Estimated by a model fitted to DFT

According to ML-estimated r2SCAN+rVV10, a platinum monogermanide (001)/cubic strontium zirconate (100) stack (remark: this method failed a lab check: work of separation) has a work of separation (WoS) of 1.15 J/m2.
At the ML-estimated r2SCAN+rVV10 level, a platinum(100)/titanium trisulfide (001) stack (remark: this method failed a lab check: work of separation) shows a work of separation (WoS) of 1.54 J/m2.